ML-r²SCAN+rVV10 gives Tl2MnTe2 [#72] a vibrational free energy (298 K) of -89 meV/atom.
ML-r2SCAN gives Cs2TeSe3 [#148] a universal anisotropy index of 0.65.